Estimates for ideal, clean interfaces

Q: What does ML-r2SCAN+rVV10 give for a body-centered cubic Na(110)/orthorhombic FeAl6(001) junction?
A: The work of separation (WoS) is 1.24 J/m2.

Q: What does ML-r2SCAN+rVV10 give for a hexagonal HfB2(10-11)/tetragonal InBi(001) junction?
A: The work of separation (WoS) is 1.08 J/m2.

Task: estimate the ML-r2SCAN+rVV10 result for Pm-3m ThTe(110) on P42/mnm IrO2(100).
Answer: work of separation (WoS) 4.37 J/m2

Q: What does ML-r2SCAN+rVV10 give for an orthorhombic FeB(001)/cubic SrTiO3(110) junction (remark: this method failed a lab check: work of separation)?
A: The work of separation (WoS) is 1.82 J/m2.

Q: What does ML-r2SCAN+rVV10 give for a cubic SrTl(100)/hexagonal YSF(10-10) junction (remark: this method failed a lab check: work of separation)?
A: The work of separation (WoS) is 0.88 J/m2.

Task: estimate the ML-r2SCAN+rVV10 result for an orthorhombic SrSnO3(010)/tetragonal BaMoO4(001) junction.
Answer: work of separation (WoS) 1.34 J/m2

Q: What does ML-r2SCAN+rVV10 give for a face-centered cubic Pd(100)/tetragonal ZrAl3(001) junction?
A: The work of separation (WoS) is 5.91 J/m2.

Task: estimate the ML-r2SCAN+rVV10 result for a cubic CoSi2(111)/hexagonal ZnS(0001)B junction (remark: this method failed a lab check: work of separation).
Answer: work of separation (WoS) 0.96 J/m2